Surrogate-model predictions

alpha-Al2O3 [R-3c], Na on Al's site next to interstitial C / ML-predicted HSE06 / Eb (positive = bound) for EF at the CBM: -0.97 eV
diamond-cubic Ge [Fd-3m], In on Ge's site next to interstitial Cl / surrogate HSE06 / Eb (positive = bound) for EF at the VBM: 0.59 eV
ferroelectric orthorhombic HfO2, Fe_Hf-Sc_Hf complex / surrogate HSE06 / Eb (positive = bound) for EF at the CBM: -0.26 eV
GaN, Al_Ga-K_Ga complex / surrogate HSE06 / Eb (positive = bound) for Al_Ga[0] + K_Ga[-1] -> (Al_Ga-K_Ga)[-1]: 0.23 eV
h-BN, Mo_B-Mo_B complex / ML-estimated HSE06 / Eb (positive = bound) for Mo_B[+2] + Mo_B[+2] -> (Mo_B-Mo_B)[+4]: -1.73 eV
monoclinic Ga2O3, In_Ga-Fe_i complex / ML-HSE06 / Eb (positive = bound) for neutral defects: 0.07 eV
Si, K_i-N_i complex / ML-predicted HSE06 / Eb (positive = bound) for neutral defects: 1.49 eV
2H-MoS2, Cl_S-K_i complex / ML-estimated HSE06 / Eb (positive = bound) for Cl_S[+1] + K_i[+1] -> (Cl_S-K_i)[+2]: -0.35 eV
β-Si3N4, Sb_Si-Zn_Si complex / ML-HSE06 / Eb (positive = bound) for Sb_Si[-1] + Zn_Si[-2] -> (Sb_Si-Zn_Si)[-3]: -0.69 eV
4H-SiC, P_Si-Cl_i complex / ML-predicted HSE06 / Eb (positive = bound) for EF at the CBM: 0.67 eV
monoclinic ZrO2 [P21/c], B on Zr's site next to P on O's site / estimated HSE06 / Eb (positive = bound) for B_Zr[-1] + P_O[+3] -> (B_Zr-P_O)[+2]: 3.91 eV
GaSb, complex of a substitutional F impurity at the Sb site and a vanadium interstitial defect / surrogate HSE06 / Eb (positive = bound) for EF at midgap: 0.79 eV
zinc-blende InP [F-43m], Ga on In's site next to Li on In's site / ML-predicted HSE06 / Eb (positive = bound) for Ga_In[0] + Li_In[-2] -> (Ga_In-Li_In)[-2]: -0.03 eV
quartz (SiO2) [#154], Cd_Si-F_i complex / ML-estimated HSE06 / Eb (positive = bound) for EF at the VBM: 0.58 eV
ordered Hf0.5Zr0.5O2 [#7], Fe_Hf-Sc_Hf complex, long-range-ordered alloy / estimated HSE06 / Eb (positive = bound) for EF at midgap: -0.11 eV
MgO, Na_Mg-Nb_Mg complex / ML-HSE06 / Eb (positive = bound) for Na_Mg[-1] + Nb_Mg[+2] -> (Na_Mg-Nb_Mg)[+1]: 0.87 eV